Learned estimates of DFT results for known or invented materials (not simulated directly):

We ran ML-r²SCAN on YScBe₃Zn₂Au₈ in R3̄m and found that its incompressibility is 123 GPa.
We ran ML-r²SCAN on a RuGa/ZnTe(001) Schottky contact and found that its specific interfacial energy is 0.87 J/m2.
When ZnHfN<sub>2</sub> in I-42d is calculated with ML-r²SCAN (remark: without LO-TO splitting), the highest optical phonon frequency at Γ is 752 cm-1.
We ran ML-r2SCAN+rVV10 with HSE06 band edges on monolayer phosphorene on TaS2 (remark: this method failed a lab check) and found that its n-type SBH is 1.36 eV.
When the (110) surface of Hf<sub>2</sub>Pd in I4/mcm is calculated with ML-r²SCAN, the electron work function is 3.62 eV.
When the point defect Na<sub>Si</sub> in YSiO<sub>2</sub>N in C2/c (in the growth that favours it most) is calculated with ML-r2SCAN with HSE06 band edges (remark: further charges may be stable), the E<sub>form</sub> (E<sub>F</sub> at midgap) is 4.21 eV.
We ran an ML model of a learned potential on glassy Si<sub>0.6</sub>Mg<sub>0.24</sub>Y<sub>0.16</sub>O<sub>1.68</sub> and found that its mass density ρ<sub>m</sub> is 2.93 g/cm^3.
When amorphous Ge59Ca41 oxynitride with 35% N is calculated with ML-r²SCAN (remark: a learned potential made the glass), the zero-frequency dielectric constant is 12.0.
When crystalline VC deposited on a-HfSiO<sub>4</sub>, with 2 O/nm² at the interface is calculated with ML-r²SCAN (remark: a learned potential made the glass), the unrelaxed work of separation is 1.47 J/m2.
When Cu<sub>2</sub>P<sub>2</sub>O<sub>7</sub> (copper pyrophosphate) in C2/c is calculated with ML-PBEsol+U, the static k value is 7.7.
When Sr<sub>2</sub>ZnSb<sub>2</sub> in Ibam is calculated with ML-r2SCAN+rVV10, the estimated band-gap energy is 0.47 eV.
We ran ML-r²SCAN on the (001) surface of Sc<sub>2</sub>ZrZn<sub>5</sub> in Amm2 and found that its E<sub>surf</sub> is 1.44 J/m2.
We ran ML-r²SCAN on SrNi<sub>2</sub>AlSi in P4/nmm and found that its formation enthalpy is -0.48 eV per atom.
We ran ML-r²SCAN on a Ta<sub>5</sub>Si<sub>3</sub>/ZnO(000-1) Schottky contact and found that its specific interfacial energy is 0.22 J/m2.
We ran ML-r2SCAN+rVV10 with HSE06 band edges on single-layer GeSe in contact with Cr(110) (remark: this method failed a lab check) and found that its n-type SBH is 1.04 eV.
When the (100) surface of MnInGaS<sub>4</sub> in I-4 (from the bulk band edges) is calculated with ML-HSE06, the ionization potential is 7.62 eV.